Estimates, from a fitted model

# ML-estimated band gap [eV]; ML-estimated bulk modulus [GPa]; ML-estimated thermal conductivity [W/(m K)]; ML-estimated indentation hardness [GPa]
SmAg3Se0.75O2.25 1.49, 86, 0.83, 2.00
Li0.95K0.05FeO2 2.11, 141, 6.2, 5.1
Cl3 Lu3 S6 W1 2.20, 41.3, 1.64, 2.61
Bi$_{1.82}$Sb$_{0.18}$InO$_{4}$Cl (No. 123) 2.38, 74, 1.56, 2.70
Cd2 Te3 Zn1 1.75, 43.9, 2.50, 0.83
Cd$_{0.9}$Ga$_{0.1}$S 2.45, 61, 4.95, 1.55
As3Al0.5Si0.9Ge0.1S7 2.29, 18.7, 1.14, 1.35
Ca3Sm3Gd3Si7O22 5.81, 129, 2.31, 8.2
AgCd2AlSe4 1.86, 53, 0.97, 1.59
Li0.6Rb0.4La2NbO6 (P21/c) 4.04, 93, 1.63, 6.4
Al$_{0.4}$Ga$_{0.6}$Fe$_{2}$O$_{2}$ 1.26, 167, 5.1, 8.1
Sc6Fe3GeS14 1.35, 77, 2.35, 3.79
Ba2 In1 S5 Y1 2.98, 51, 1.05, 2.80
Nb$_{0.28}$Ta$_{0.72}$AgS$_{2}$O$_{7}$ 3.07, 35.1, 1.36, 3.53
Lu$_{6}$W$_{0.9}$Mo$_{0.1}$S$_{12}$ 1.75, 73, 1.63, 3.93
Ag1 F3 Rb2 4.45, 33.8, 0.91, 0.91
Ag1 Bi1 P2 Te6 0.70, 29.4, 0.95, 1.08
Bi2Se2.13S0.87 0.40, 43.1, 0.99, 1.15
Zn$_{0.2203}$Cu$_{0.6607}$Ga$_{5.544}$Se$_{7.575}$ (No. 111) 1.84, 46.4, 2.92, 3.02
La0.01Bi1.99S3 1.24, 37.2, 0.85, 1.33
Tl2HfS3 1.40, 31.4, 0.78, 1.03
MnS$_{0.2}$Se$_{0.8}$ 2.82, 49.7, 2.54, 1.62
Li0.9Cs0.1CdP 1.32, 53, 3.30, 3.58
AgGa$_{0.2}$In$_{0.8}$Te$_{2}$ 1.05, 36.4, 1.12, 1.35
Ag6 As1 Br1 S5 1.39, 43.7, 0.236, 0.90
Li1 Nd1 O4 Si1 6.75, 120, 2.39, 7.9
Hg1 K1 Sb1 Se3 1.70, 20.3, 0.460, 0.75
SnZr$_{0.28}$Ti$_{0.72}$Se$_{3}$ 0.68, 32.3, 0.76, 1.32
Gd$_{3.18}$Sc$_{0.82}$S$_{6}$ 1.77, 82, 1.24, 3.20
cerium(IV) germanate 2.91, 171, 8.0, 9.5
Er$_{2}$CdS$_{3.98}$Se$_{0.02}$ 2.50, 74, 2.75, 2.97
K1 P5 S8 2.65, 15.4, 1.62, 0.90